Task: estimate the ML-r²SCAN result for YSbF₈ (space group #11).
Answer: hole Frohlich coupling 19